compound	symmetry	functional	remark	predicted band gap [eV]
Sc$_{3}$O$_{2}$N	#62	ML-hybrid DFT (HSE06)	-	0.00
ZnSbF$_{5}$	#9	ML-evGW0	-	7.88
Zn$_{3}$AlTe$_{6}$	#107	ML-hybrid DFT (HSE06)	-	0.00
Be$_{2}$SnSiP$_{4}$	#82	ML-hybrid DFT (HSE06)	-	1.57
Ba$_{3}$Cu$_{8}$Ni$_{9}$O$_{20}$	#12	ML-hybrid DFT (HSE06)	-	2.50
Au$_{2}$(SeO$_{3}$)$_{2}$(SeO$_{4}$)	#36	ML-DD-r2SCANH with spin-orbit coupling	-	3.40
C$_{10}$H$_{9}$N$_{3}$OS	#2	ML-hybrid DFT (HSE06)	-	3.43
CuSeF4	C2/c	ML-hybrid DFT (HSE06)	-	3.08
EuPd$_{3}$S$_{4}$	#223	ML-hybrid DFT (HSE06)	-	0.00
ZnCrNiPdF$_{11}$	#2	ML-hybrid DFT (HSE06)	-	2.94
BaNiOs$_{2}$O$_{6}$	#47	ML-hybrid DFT (HSE06)	-	0.07
Ca$_{15}$AgBi$_{6}$Sb$_{10}$	#166	ML-hybrid DFT (HSE06)	-	0.00
ScCrV$_{2}$O$_{6}$	#1	ML-HSEsol	-	2.60
SbP$_{7}$W$_{4}$S$_{32}$	#12	ML-GW (G0W0@r2SCAN)	-	2.37
Tl$_{2}$Pd$_{3}$O$_{4}$	#14	ML-hybrid DFT (HSE06)	-	1.28
BaCaZn$_{2}$Sn$_{2}$	#164	ML-hybrid DFT (HSE06)	-	0.00
AcAlO3	Cmce	ML-G0W0 with spin-orbit coupling	-	6.30
RhSnS	#61	ML-DD-r2SCANH with spin-orbit coupling	-	0.62
Y2(NBr3)8Te2	P-1	ML-hybrid DFT (HSE06)	-	1.18
FeSeF$_{7}$	#161	ML-hybrid DFT (HSE06)	-	4.81
TeInPS	#143	ML-hybrid DFT (HSE06)	-	0.84
LiCl	P63mc	ML-hybrid DFT (HSE06)	-	7.42
Rb2ZnVF6	Fm-3m	ML-hybrid DFT (HSE06)	-	3.30
Ag2SnSe2Te	Cmc21	ML-hybrid DFT (HSE06)	-	0.65
AuSiIn	#14	ML-GW (G0W0@r2SCAN)	-	0.35
SmYCu$_{5}$AgSe$_{2}$O$_{12}$	#164	ML-hybrid DFT (HSE06)	4f levels left out	2.35
ordered Ba$_{0.5}$Ca$_{0.5}$I$_{2}$	#19	ML-GW (G0W0@r2SCAN)	-	5.84
CaMg$_{15}$SnSi$_{7}$O$_{32}$	#8	ML-hybrid DFT (HSE06)	-	5.92
NiMnVS$_{4}$	#44	ML-hybrid DFT (HSE06)	-	0.00
Cs$_{4}$(O$_{2}$)$_{6}$F	#204	ML-hybrid DFT (HSE06)	-	1.37
Sr$_{6}$Y$_{2}$Ga$_{4}$O$_{15}$	#13	ML-hybrid DFT (HSE06)	-	5.18
Ge3MoN3	P63/mmc	ML-hybrid DFT (HSE06)	-	0.00